Output of a DFT surrogate.

YAuBi2 in P4/nmm by ML-DFT-r2SCAN => Poisson's ratio (μ) 0.364
La3Ni4Ir2 in C2/m by ML-DFT-r2SCAN => Poisson's ratio (μ) 0.367
Y6Cu3AgPd4 in P2/c by ML-DFT-r2SCAN => Poisson's ratio (μ) 0.363
Sm3NiGaO7 in P63 by ML-DFT-r2SCAN => Poisson's ratio (μ) 0.305
FeBe in Pm-3m by ML-DFT-r2SCAN => Poisson's ratio (μ) 0.283
Zr5MgSn3 in P63/mcm by ML-DFT-r2SCAN => Poisson's ratio (μ) 0.249
Li3Mn3Cu2Pt2O11 in P3 by ML-r2SCAN+U+rVV10 => Poisson's ratio (μ) 0.333
KSbF6 in R-3 by ML-DFT-r2SCAN => Poisson's ratio (μ) 0.247